Machine-learning estimates, not calculations

| Compound | Functional | Remark | Work of separation [J m⁻²] |
|---|---|---|---|
| film of hexagonal Co(101̄1) on tetragonal AlInAs₂(001) [zincblende (100)] | ML-estimated r2SCAN+rVV10 | this method failed a lab check: work of separation | 1.8 |
| film of cubic SrF₂(110) on monoclinic LaTaO₄(100) | ML-estimated r2SCAN+rVV10 | - | 1.6 |